Machine-learning estimates, not calculations

We ran ML-HSE06 on the O-In pair (O<sub>i</sub>–In<sub>Hf</sub>) in monoclinic HfO<sub>2</sub> [P2<sub>1</sub>/c] (remark: shallow levels aren't counted) and found that its transition level above valence band (-1/-3) is 2.7 eV.